# Approximate values from a learned model (not calculations)

[ML-r2SCAN+rVV10] Fm-3m BaF2(110)/Fm-3m HfN(100): shortest distance across = 2.15 Å
[ML-r2SCAN + spin-orbit coupling] Mg7Cd2Bi4Sb2 (P-3m1): conduction spin splitting coefficient α = 0.0000 eV Å